# Properties predicted by machine learning

With ML-r²SCAN, we obtain for B3 Ca1 Na1 S6 (P42₁2) (remark: without LO-TO splitting) a highest Γ-point phonon frequency of 944 1/cm. Calculations on Y2FeZnC (P4/mmm) with ML-r²SCAN (remark: without LO-TO splitting) yield a highest Γ-point phonon frequency of 564 1/cm.